Approximate values: calculated results with some random noise added.

Property: band offset CBM(InSe) − CBM(MoSi2N4); system: a vertical InSe/MoSi2N4 heterostructure of monolayers; approximate r2SCAN+rVV10 with HSE06 band edges value: about -0.42 eV.
For the band offset VBM(GaAs) − VBM(Al0.8125Ga0.1875As) for the GaAs/Ga0.1875Al0.8125As heterojunction, coherently strained to (001)-oriented Al0.8125Ga0.1875As, the approximate HSE06 + spin-orbit coupling value is about 0.54 eV.
When interstitial magnesium (Mg(i)) diffusion in zircon-type HfSiO4 (q = +2) is treated with approximate r²SCAN, the upper bound for the barrier height of long-range 3-D migration is about 2.25 eV.
The approximate r2SCAN (VASP, relaxed) data give the electron barrier height shift for a-Ti0.50(Si,Ge)0.50/Si0.5Ge0.5 contact sample 3 with interstitial S in the film (site 3, neighbors: 3 Ti, 3 Ge, 1 Si) as 0.01 eV.
